Rough figures, taken from calculations and perturbed at random.

Density functional theory with approximate DFT-r2SCAN puts the migration barrier (within the (0 0 1) plane) for v_Be-mediated Na_Be diffusion in wurtzite BeO (3- charge state) (remark: The guest and the vacancy have formal charges of one sign, so they may repel, and be kept together only by the definition) at 1.89 eV.
The migration barrier (within the (0 0 1) plane) obtained with approximate DFT-HSE06 for v_La-mediated Ca_La diffusion in hexagonal La2O3 (4- charge state) (remark: The guest and the vacancy have formal charges of one sign, so they may repel, and be kept together only by the definition) is 1.3 eV.
In this work, the migration barrier (within the (0 0 1) plane) for v_N-mediated F_N diffusion in WC-type TaN at the approximate DFT-r2SCAN level is about 3.7 eV.
The approximate DFT-HSE06 data give the migration barrier (in all three dimensions) for v_Y-mediated Ca_Y diffusion in bixbyite Y2O3 (4- charge state) (remark: The guest and the vacancy have formal charges of one sign, so they may repel, and be kept together only by the definition) as 2.6 eV.
Evaluating the migration barrier (in all three dimensions) for Zn migration by the interstitial mechanism in BAs (F-43m, zinc-blende, charge +2) with approximate DFT-r2SCAN gives 1.97 eV.
Note on F migration by the interstitial mechanism in Y2O3 (Ia-3, bixbyite, charge -1): migration barrier (in all three dimensions) with approximate DFT-HSE06 is 2.18 eV.
